Crystal & Symmetry & Case & Functional & Remark & Result \\
\hline
MnV2SiBi2O12 & P-1, triclinic & - & ML-r2SCAN+U & - & constant-volume specific heat capacity at 298 K 0.410 J/g·K \\
ThP(100)/PbTe(100) & - & - & ML-r2SCAN+rVV10 with HSE06 band edges & this method failed a lab check & Schottky barrier height for holes 1.03 eV \\
Ca2BiInO6 & Cc, monoclinic & - & ML-DFT-r2SCAN & - & Pugh ratio (K/G) 2.14 \\
Yb3Pt2Ga9 & Immm, orthorhombic & - & ML-DFT-r2SCAN & - & ωp,max 3.60 eV \\
La7Fe2Ga2 & Cmmm, orthorhombic & - & ML-DFT-r2SCAN & - & ωp,max 2.50 eV \\
C13H16ICuTe3O3 & P-1, triclinic & - & ML-r2SCAN+rVV10 & - & predicted Eg (direct) 1.38 eV \\
Sc3ZnGa3 & Cmcm, orthorhombic & - & ML-DFT-r2SCAN & - & reflectance at 633 nm 53.9 % \\
Ta3Li4Ti & P3 & - & ML-DFT-r2SCAN & - & imaginary part of the interband dielectric function at 1 eV 37.7 \\
TlAl(BO3)2 & R-3, rhombohedral & - & ML-DFT-HSE06 & - & net spin moment 0.000 μB/atom \\
CsHo4O6Br & P6/mmm, hexagonal & 300 K & ML-r2SCAN+rVV10 & - & median heat-carrier MFP 21.5 nm \\
BaLa3Pd4 & P4/mmm, tetragonal & - & ML-DFT-r2SCAN & - & average acoustic velocity 1.72 km/s \\
MgAl2O4(110) covered by Cu2ZnSnS4(100) & - & - & ML-r2SCAN+rVV10 with HSE06 band edges & - & conduction band offset ΔEc (positive if lower in MgAl2O4) -3.07 eV \\
ZnPbSbAs & Cc, monoclinic & - & ML-DFT-r2SCAN & - & universal anisotropic index 0.77 \\
BaSe (110) surface & Fm-3m, cubic & - & ML-r2SCAN+rVV10 & - & ESS − EV (filled surface states) 0.422 eV \\
CaMgGe3 & I4mm, tetragonal & - & ML-DFT-r2SCAN & - & color coordinate L* 77.2 \\
LiGdTe2 & I4_1/amd, tetragonal & - & ML-DFT-r2SCAN & - & predicted band gap including spin-orbit coupling 0.88 eV \\